Properties predicted by machine learning for known or invented materials

ML-r2SCAN and r2SCAN+rVV10 predicts that ordered Mg₀.₂Zn₀.₈Te (I4̄m2) has an electronic permittivity of 7.1.

ML-HSE predicts that Ba2Zn2As2S (Cc) has an electronic permittivity of 8.

ML-r²SCAN gives K₆MgSe₄ (P6₃mc) an electronic permittivity by r2SCAN of 3.4.

ML-HSE gives Ca₄LaBiTa₂O₁₂ (P2₁) an electronic permittivity of 4.2.

ML-HSE predicts that In₂Te₂S (I4₁md) has an electronic permittivity of 5.7.

ML-r2SCAN+U and HSE06 gives Mg₄P₆ON₁₂ (I4̄3m) an electronic permittivity of 3.6.

ML-HSE gives lutetium pyrosilicate (P1) an electronic permittivity of 3.0.

ML-r²SCAN predicts that GaRhO3 (Pnma) has an electronic permittivity of 7.2.

ML-r²SCAN predicts that Zr3TeS5 (Pnma) has an electronic permittivity of 10.

ML-HSE gives TmBi₂O₄Br (Cc) an electronic permittivity of 5.1.

ML-r²SCAN predicts that NaInSiF₆ (P1) has an electronic permittivity of 2.4.

ML-r²SCAN predicts that MgGaIO₆ (Pnma) has an electronic permittivity by r2SCAN of 3.6.

ML-r2SCAN and r2SCAN+rVV10 predicts that K₂MnP₂S₆ (P2₁/c) has an electronic permittivity of 4.2.

ML-r2SCAN+U and HSE06 predicts that NaNiP₄O₁₂ (C2/m) has an electronic permittivity of 2.7.

ML-HSE predicts that Dy₂O₂Se (P3̄m1) has an electronic permittivity of 4.9.

ML-r²SCAN predicts that Zn2Mg5Si8O22F2 (C2/m) has an electronic permittivity of 2.5.

ML-r²SCAN predicts that La₄Mn₂AlOsS₁₂ (P2/c) has an electronic permittivity by r2SCAN of 10.

ML-r2SCAN and r2SCAN+rVV10 predicts that GeN (C2/m) has an electronic permittivity of 7.0.

ML-r²SCAN gives Sr₂Au₂ThS₅ (C2/m) an electronic permittivity by r2SCAN of 6.4.

ML-HSE predicts that Th₃B₄N₂O₉ (Cm) has an electronic permittivity of 4.1.

ML-HSE predicts that SrMgCr₂O₈ (R3̄) has an electronic permittivity of 3.5.

ML-r²SCAN predicts that SrCa₂Sn₃S₆ (P3̄m1) has an electronic permittivity by r2SCAN of 7.8.

ML-HSE predicts that Ga₂V₂S₅ (P3̄m1) has an electronic permittivity of 6.7.

ML-r2SCAN+U and HSE06 predicts that ScV₃O₈ (P1) has an electronic permittivity of 5.0.

ML-HSE predicts that RbNa₂P₃O₉ (P1̄) has an electronic permittivity of 2.2.

ML-HSE predicts that MgWO₄·H₂O (Pnma) has an electronic permittivity of 2.6.

ML-HSE gives Ca4AsPO (Cmcm) an electronic permittivity of 6.6.

ML-r²SCAN predicts that NaLi₃Y₄W₃O₁₇ (I4mm) has an electronic permittivity by r2SCAN of 3.9.

ML-HSE predicts that LuCuAl₅O₁₀ (P1̄) has an electronic permittivity of 3.3.

ML-r²SCAN gives Ga₄Si₃Ge₂B₆S₂₀ (Cmce) an electronic permittivity of 5.7.

ML-r²SCAN gives rubidium 2-thiobarbiturate (C2/m) an electronic permittivity of 2.9.

ML-r²SCAN gives Bi₃O₅ (P1̄) an electronic permittivity by r2SCAN of 6.0.